Machine-learning estimates, not calculations

Fm3̄m ThGe(100) on a F4̄3m TiNiSn(100) substrate / estimated r2SCAN+rVV10 (remark: this method failed a lab check: work of separation) / ideal work of separation: 2.85 J/m2
Pnnm RuSb₂(010) on a Fd3̄m Ge(100) substrate / estimated r2SCAN+rVV10 / ideal work of separation: 1.76 J/m2
Pna2₁ ZnCl₂(110) on an I4₁/amd ZrSiO₄(100) substrate / estimated r2SCAN+rVV10 / ideal work of separation: 0.66 J/m2
Fd-3m YIr2(111) on Pm-3m LuMg(100) / estimated r2SCAN+rVV10 / ideal work of separation: 3.68 J/m2
P4/mmm CuAu(101) on a P4/mmm K₂PdCl₄(201) substrate / estimated r2SCAN+rVV10 (remark: this method failed a lab check: work of separation) / ideal work of separation: 0.48 J/m2
I4/mmm ZrH₂(101) on a P6̄2m TaN(101̄1) substrate / estimated r2SCAN+rVV10 / ideal work of separation: 2.95 J/m2
P6/mmm BaAg5(10-10) on P42/mnm TiO2(100) / estimated r2SCAN+rVV10 (remark: this method failed a lab check: work of separation) / ideal work of separation: 1.31 J/m2
Pm-3m Ti3AlC(100) on Cmcm YGe(001) / estimated r2SCAN+rVV10 / ideal work of separation: 2.45 J/m2